Crystal; Symmetry; Functional; Elastic constant (C12) [GPa]
V6RuAu; Pm-3, no. 200; ML-r²SCAN; 123
MnRh2O4; P2_1/c, no. 14; ML-r2SCAN+U; 149
Ba5SiSe4; I4/m, no. 87; ML-r2SCAN+rVV10; 20
K2CdH4; Pnma, no. 62; ML-r²SCAN; 9
Sr2La4S3N2; I4/mmm, no. 139; ML-r2SCAN+rVV10; 54
Al7GaAu16; P-1, no. 2; ML-r²SCAN; 112
TlVO(NO4)2; P2_12_12_1, no. 19; ML-r²SCAN; 22
HfMo2S8; P-3m1; ML-r²SCAN; 27
Sc2GeO4(CO3); P-1; ML-r²SCAN; 101
LaSc2Hg6; P6/mmm, no. 191; ML-r²SCAN; 68
ReCo8; I4/mmm, no. 139; ML-r²SCAN; 85
Sm2NiInN; P4/mmm, no. 123; ML-r²SCAN; 57
Mg2Sc3Ti4Cd3Ag4; P3m1, no. 156; ML-r²SCAN; 61
La4Mg2Cu2SiIr3; R-3m; ML-r²SCAN; 72
Ca11Sn2B3Cl3O16; P21/m; ML-r²SCAN; 40
Sr3Sb4O; P2_1/c, no. 14; ML-r2SCAN+rVV10; 26
PrRu2Ge2; I4/mmm, no. 139; ML-r²SCAN; 102
Hf5Sc3; P4/mmm, no. 123; ML-r²SCAN; 34
Ca3Rh2Si2; Pbcm, no. 57; ML-r²SCAN; 49
Ca3SnTe4; P-4m2, no. 115; ML-r2SCAN+rVV10; 21
Sr2Rh4Ga3Al; P-4m2, no. 115; ML-r²SCAN; 67
Ba3La7Y5Ag13; P6_3/mmc, no. 194; ML-r²SCAN; 36
SrNb15In6Sn7; I4/m, no. 87; ML-r²SCAN; 84
CaMnTeO6; P312, no. 149; ML-r2SCAN+U; 110
AlHf2TiN4; P2/m; ML-r²SCAN; 146
CuIr7; Fm-3m, no. 225; ML-r²SCAN; 240
Ba4Be6Hg3Te6P2; C2/m, no. 12; ML-r2SCAN+rVV10; 24
LiHfNiGa; F-43m, no. 216; ML-r²SCAN; 89
Y3Cu4In2; P-3, no. 147; ML-r²SCAN; 60
Y4STe3; Cmmm, no. 65; ML-r2SCAN+rVV10; 27
CaAu3Al7; R-3c, no. 167; ML-r²SCAN; 71
Ba2Mg2P2Te; P6_3/mmc, no. 194; ML-r2SCAN+rVV10; 30